Surrogate-model predictions

According to ML-estimated r²SCAN+rVV10, In(001) [I4/mmm] grown on Sb2Te(0001) [P-3m1] has a work of separation of 0.5 J m⁻².
According to ML-estimated r²SCAN+rVV10, Ni3B(010) [Pnma] grown on ZnSiN2(100) [Pna21] (remark: this method failed a lab check: work of separation) has a work of separation of 2.8 J m⁻².